Compound; Space group; Theory; Reflectance (450 nm) [%]
tetragonal Ba2MgZnSb3Pt8; P4/nmm; ML-r²SCAN; 48